Calculated results with some random noise added

Crystal & Symmetry & System & Theory & Remark & Result \\
\hline
wurtzite GaN & - & complex of one Ca atom in place of a host Ga atom and the Ca-on-Ga substitution at nearest-neighbour separation & approximate HSE06 & the host may rearrange around Ca_Ga–Ca_Ga(+1) & energy lowering upon pairing, Ca_Ga(0) + Ca_Ga(+1) → Ca_Ga–Ca_Ga(+1) 1.04 eV \\
wurtzite ZnO & P63mc & nearest-neighbor pair of a missing O atom and N at an O site & approximate HSE06 & - & complex binding energy for total charge +2 0.37 eV \\
α-quartz SiO2 & - & C_O-P_Si complex & approximate HSE06 & - & charge-neutral pair binding energy 4 eV \\
β-Ga2O3 & - & Zr on the Ga sublattice as a nearest neighbour of Ti substituting for Ga & approximate HSE06 & - & binding energy (positive if they attract) (Ti_Ga(+1) + Zr_Ga(+1) → Ti_Ga–Zr_Ga(+2)) 0.02 eV \\
alpha-Al2O3 & R-3c & F_O-V_Al pair & approximate HSE06 & the host may rearrange around F_O–v_Al(+1); v_Al can rearrange into a lower defect & binding energy of the pair in charge state +1 1.4 eV \\
Hf0.5Zr0.5O2 in hafnia's polar orthorhombic form, with Hf and Zr in alternate (001) planes & - & C_O-H_i pair & approximate HSE06 & the host may rearrange around C_O–H_i(+7); C_O–H_i(+7) may not be converged; the host may rearrange around C_O(+6); C_O(+6) may not be converged & binding energy (positive if they attract) (C_O(+6) + H_i(+1) → C_O–H_i(+7)) -0.1 eV \\
zinc-blende ZnSe & F-43m & Cl on Se's site next to N on Se's site & approximate HSE06 & - & binding energy when E_F lies at mid-gap 0.54 eV \\
Si2N2O & Cmc21 & N_O-V_O complex & approximate HSE06 & - & binding energy (attraction positive) for N_O(0) + v_O(+1) → N_O–v_O(+1) 0.87 eV \\
silicon & - & complex of As on the Si sublattice and Sn occupying one Si site at nearest-neighbour separation & approximate HSE06 & - & neutral complex dissociation energy -0.31 eV \\
zinc-blende GaSb & - & Be occupying one Ga site in the first coordination shell of the Si-on-Sb substitution & approximate HSE06 & - & neutral complex dissociation energy -0.13 eV \\
monoclinic ZrO2 & - & Ga on Zr's site next to N on O's site & approximate HSE06 & Ga_Zr–N_O(+6) may not be converged; the host may rearrange around Ga_Zr(+1) & stabilization energy of the pair in Ga_Zr(+1) + N_O(+5) → Ga_Zr–N_O(+6) 2.47 eV \\
hafnon, HfSiO4 & - & complex of substitutional F on the O sublattice and P at a Si site & approximate HSE06 & the host may rearrange around F_O(-1) & reaction energy gain for F_O(-1) + P_Si(+1) → F_O–P_Si(0) 2.22 eV \\
4H-SiC & P63mc & complex of Al in place of one Si atom and F replacing a C atom & approximate HSE06 & - & binding energy (positive if they attract) (Al_Si(-1) + F_C(+3) → Al_Si–F_C(+2)) 2.43 eV \\
InGaZnO4 & P2/m & H_i-O_i pair, an ordered alloy & approximate HSE06 & - & binding energy of the complex formed via H_i(+1) + O_i(+1) → H_i–O_i(+2) -0.01 eV \\
C & Fd-3m & complex of an As atom occupying a C site and N substituting for C & approximate HSE06 & - & binding energy (positive if they attract) (As_C(+1) + N_C(0) → As_C–N_C(+1)) 0.33 eV \\
2H-MoS2 & P63/mmc & nearest-neighbour configuration of F on the S sublattice and O at a site normally held by S & approximate HSE06 & - & binding energy (positive if they attract) (Fermi level at the valence band's top) 0.19 eV \\
germanium & - & N on Ge's site next to S on Ge's site & approximate HSE06 & - & binding energy, neutral complex from neutral partners 1.9 eV \\
zinc-blende CdTe & F-43m & Cl on Te's site next to a vacancy of Cd & approximate HSE06 & - & equilibrium binding energy at the conduction band's bottom 1.08 eV \\
polar orthorhombic HfO2 & - & O monovacancy as a nearest neighbour of La on the Hf sublattice & approximate HSE06 & - & binding energy evaluated at mid-gap 1.35 eV \\
zinc-blende BAs & - & complex of silicon in place of one boron atom and a vacant boron site & approximate HSE06 & - & binding energy (positive if they attract) (Fermi level at the conduction band's bottom) 1.39 eV \\
zinc-blende InP & - & C on P's site next to Zn on In's site & approximate HSE06 & - & stabilization energy of the pair in C_P(-1) + Zn_In(-1) + h⁺ → C_P–Zn_In(-1) -0.16 eV \\
cubic Y2O3 & - & complex of a single Zr atom replacing Y and Hf occupying one Y site at nearest-neighbour separation & approximate HSE06 & - & binding energy of the pair in charge state -1 0.64 eV \\
2H-AlN & - & Y at an Al site next to an Y atom occupying an Al site & approximate HSE06 & - & binding energy of the neutral pair -0.38 eV \\
sphalerite (ZnS) & - & one Al atom in place of a host Zn atom in the first coordination shell of a single Al atom replacing Zn & approximate HSE06 & - & binding energy (Fermi level at the conduction band's bottom) 0.08 eV \\
bixbyite Sc2O3 & - & Al on Sc's site next to N on O's site & approximate HSE06 & - & pair binding energy at total charge +4 0.69 eV \\
SiGe, ordered as zinc blende (the real alloy is random) & - & nearest-neighbour pair of one Sb atom in place of a host Si atom and P substituting for Ge & approximate HSE06 & P_Ge–Sb_Si(+2) can rearrange into a lower defect & binding energy (positive if they attract) (P_Ge(+1) + Sb_Si(+1) → P_Ge–Sb_Si(+2)) -0.57 eV \\
anatase TiO2 & - & one Mg atom in place of a host Ti atom immediately neighbouring Mg on the Ti sublattice & approximate HSE06 & the host may rearrange around Mg_Ti–Mg_Ti(0) & binding energy (positive if they attract) (between neutral defects) 1.25 eV \\
zinc-blende GaAs & - & Be_Ga-Be_Ga pair & approximate HSE06 & - & complex binding energy, Be_Ga(-1) + Be_Ga(-1) → Be_Ga–Be_Ga(-2) -0.23 eV \\
β-Si3N4 & - & single O interstitial directly beside a vacant Si site & approximate HSE06 & v_Si–O_i(0) can rearrange into a lower defect; v_Si–O_i can rearrange into a lower defect; v_Si can rearrange into a lower defect & neutral-state association energy 2.76 eV \\
rhombohedral LaAlO3 & R-3c & Mg on Al's site next to Mg on Al's site & approximate HSE06 & the host may rearrange around Mg_Al–Mg_Al(+2) & fixed-charge binding energy (q = +2) 0.19 eV \\
cuprite (Cu2O) & - & Mg on Cu's site next to a vacancy of O & approximate HSE06 & Mg_Cu–v_O(0) has rearranged away from the named sites & complex binding energy, Mg_Cu(0) + v_O(0) → Mg_Cu–v_O(0) 0.22 eV \\